Surrogate-model predictions

Compound	Functional	Remark	W_sep [J/m2]
tetragonal zirconium trialuminide (001)/cubic neodymium antimonide (100)	ML-r2SCAN+rVV10	-	1.46
cubic trimolybdenum silicide (110)/tetragonal copper gallium diselenide (110)	ML-r2SCAN+rVV10	this method failed a lab check: work of separation	2.82
orthorhombic V6Si5(010)/rhombohedral boron(01-12)	ML-r2SCAN+rVV10	this method failed a lab check: work of separation	3.53
tin(100)/Al-terminated Nb2AlC(0001) stack	ML-r2SCAN+rVV10	this method has passed no lab check, and failed one on pairs that react	1.84
tungsten(110)/tantalum pentoxide (111) stack	ML-r2SCAN+rVV10	this method failed a lab check: a work of adhesion's change between two substrates	1.9
hexagonal tantalum disilicide (0001)/orthorhombic RuAl2(001)	ML-r2SCAN+rVV10	this method failed a lab check: work of separation	4.43
Pm-3m Ni3Si(100) on Fd-3m Si(100)	ML-r2SCAN+rVV10	this method failed a lab check: work of separation	3.89
cubic platinum(110)/tetragonal zirconia(001)	ML-r2SCAN+rVV10	this method failed a lab check: work of separation	1.54
cubic titanium nitride (100)/cubic SrMg(100)	ML-r2SCAN+rVV10	-	1.35
aluminum(111)/sodium oxide (111) stack	ML-r2SCAN+rVV10	this method failed a lab check: a work of adhesion's change between two substrates	0.39
cubic gold(100)/tetragonal Ta4N5(100)	ML-r2SCAN+rVV10	-	2.33
hexagonal strontium(10-10)/tetragonal ruthenium dioxide (100)	ML-r2SCAN+rVV10	-	3.47
tetragonal ditantalum silicide (112)/monoclinic zirconium trisulfide (001)	ML-r2SCAN+rVV10	this method failed a lab check: work of separation	3.09
orthorhombic palladium monosilicide (011)/orthorhombic Gd3GaO6(110)	ML-r2SCAN+rVV10	this method failed a lab check: work of separation	1.47
hexagonal palladium silicide (0001)/trigonal Ni2In3(0001)	ML-r2SCAN+rVV10	-	2.53
cubic TmAu(100)/rhombohedral barium hexafluorostannate (01-12)	ML-r2SCAN+rVV10	this method failed a lab check: work of separation	3.21
Pnma Ni2Si(001) on Pmmn Cu3Sn(100)	ML-r2SCAN+rVV10	-	2.87
cubic bismuth ruthenate (111)/hexagonal Pm(0001)	ML-r2SCAN+rVV10	-	4.45
cubic cobalt disilicide (111)/tetragonal La2BiO2(101)	ML-r2SCAN+rVV10	-	1.49
Pm-3n Mo3Ge(110) on I4/mmm TiAl3(112)	ML-r2SCAN+rVV10	-	4.1
tetragonal indium(101)/orthorhombic lanthanum yttrium oxide (001)	ML-r2SCAN+rVV10	this method failed a lab check: work of separation	0.91
monoclinic Nb2Se(001)/trigonal titanium disulfide (0001)	ML-r2SCAN+rVV10	this method failed a lab check: work of separation	0.91
hexagonal Hf5Ge3(0001)/tetragonal niobium phosphide (101)	ML-r2SCAN+rVV10	-	3.57
cubic trichromium silicide (110)/monoclinic CuAl(11-2)	ML-r2SCAN+rVV10	-	4.77
hexagonal Zr2InN(0001)/cubic Ti3InN(111)	ML-r2SCAN+rVV10	-	4.06
cubic HfMo2(111)/rhombohedral Te4O9(0001)	ML-r2SCAN+rVV10	this method failed a lab check: work of separation	5.92
tetragonal tungsten disilicide (101)/hexagonal tungsten diselenide (0001)	ML-r2SCAN+rVV10	this method failed a lab check: work of separation	0.33
hexagonal hafnium(0001)/cubic ErMg(110)	ML-r2SCAN+rVV10	-	2.79
monoclinic molybdenum dioxide (100)/cubic LaMg(110)	ML-r2SCAN+rVV10	-	2.53
tetragonal molybdenum disilicide (001)/cubic sodium sulfide (111)	ML-r2SCAN+rVV10	this method failed a lab check: work of separation	0.46
C2/m Ti8Se3(001) on I4/mcm Ta2Ni(110)	ML-r2SCAN+rVV10	-	3.92
hexagonal Pt2Si3(10-10)/cubic nickel monoaluminide (110)	ML-r2SCAN+rVV10	-	2.59